Task: estimate the ML-RPBE result for the (100) facet of LaMg₂SnSi in I4mm.
Answer: ΔE_N (RPBE) -0.74 eV

Q: What does ML-RPBE give for the (110) facet of PuTa₂Sn₂Te₄I₆ in P-42m?
A: The ΔE_O (RPBE) is 0.13 eV.

Q: What does an ML model of the study of adsorption in HSE06+D4 (starting from r2SCAN's structures) give for the (110) facet of half-Heusler NiZnSb?
A: The HSE06+D4 adsorption energy of hydrogen is -0.41 eV.

Task: estimate the ML model of the study of adsorption in HSE06+D4 (starting from r2SCAN's structures) result for the (110) facet of Hg₃ZnTe₄ in P-43m.
Answer: HSE06+D4 adsorption energy of fluorine 0.62 eV